Crystal & Symmetry & System & Functional & Remark & Result \\
\hline
Ru(0001)/1L-ZrNCl contact & - & - & ML-r2SCAN+rVV10 & - & unrelaxed interfacial cleavage energy 0.48 J/m² \\
Hf$_{3}$Si & I-4, no. 82 & neutral point defect Va$_\text{Si}$, Si-rich & ML-r²SCAN & - & formation energy E$_{f}$ 3.89 eV \\
ScNi4Sn & F-43m & - & ML-r²SCAN & without LO-TO splitting & highest-frequency Γ mode without LO–TO splitting 332 cm-1 \\
Fe(110)/SrSnO$_{3}$(001) (orthorhombic perovskite structure) interface & - & - & ML-r2SCAN+rVV10 & this method failed a lab check & interface separation energy 2.56 J/m² \\
amorphous 41.5SiO$_{2}$–36.6SnO$_{2}$–11.6In$_{2}$O$_{3}$–10.4Ga$_{2}$O$_{3}$ (mol%) & - & - & ML-r2SCAN+rVV10 & a learned potential made the glass & ΔE$_{form}$ -2.19 eV/atom \\
SiSeS & P3$_{2}$21, no. 154 & point defect Br$_\text{S}$ & ML-DD-RSH-CAM & further charges may be stable & (0/-1) thermodynamic transition level above the valence band edge 2.88 eV \\
HgCd$_{2}$S$_{3}$ & Cmc2$_{1}$, no. 36 & - & ML-r2SCAN+rVV10 & - & m$_{h}$* 1.09 mₑ \\
CuV(CO$_{4}$)$_{2}$ & P2$_{1}$/m, no. 11 & - & ML-r2SCAN and HSE06 & - & ε$_{s}$ 10.3 \\